Machine-learning estimates, not calculations

- Fm-3m HfC(100) on Pm-3m MgPd(110): ML-estimated r2SCAN+rVV10 work of separation W_sep 1.84 J/m2
- molybdenum diselenide (0001) (P63/mmc) with a potassium phosphide (10-10) (P63/mmc) overlayer: ML-estimated r2SCAN+rVV10 work of separation W_sep 0.38 J/m2